Approximate values from a learned model for possibly hypothetical materials:

When CaPt2Rh5 (space group Immm) is calculated with ML-r2SCAN, the density of states at the Fermi level is 1.07 per eV per atom. When Mo1 Ni7 (space group #47) is calculated with ML-r2SCAN, the density of states at the Fermi level is 1.05 per eV per atom.